monolayer MoSe2 on CoSi2(111) by ML-r²SCAN+rVV10 -> work of separation without relaxation 0.40 J m-2
B2(GeN2)3 in P63/mcm by ML-r²SCAN -> estimated electronic band gap 2.83 eV
Y3GaO6(110) covered by K(110) by ML-r²SCAN+rVV10 (remark: this method failed a lab check) -> W_sep 0.56 J m-2
I-42d CaGeN2(100) on Pnma YAlO3(001) by ML-r²SCAN+rVV10 with HSE06 band edges -> valence-band offset (CaGeN2 minus YAlO3) 2.01 eV
WP2(111) covered by Os(0001) by ML-r²SCAN+rVV10 (remark: this method failed a lab check) -> W_sep 4.10 J m-2
PbBi2Po2S2 in R-3m, (10-11) surface, from the bulk band edges by ML-r²SCAN+rVV10 -> ionization potential 4.83 eV
C1 Pd2 Te3 in C2/m by ML-r²SCAN+rVV10 -> ΔHf -0.11 eV/atom
amorphous silicon boron germanium oxide (B/(Si+B+Ge) = 0.22, Ge/(Si+B+Ge) = 0.17) by ML-r²SCAN+rVV10 (remark: a learned potential made the glass) -> elastic modulus (E) 50.7 GPa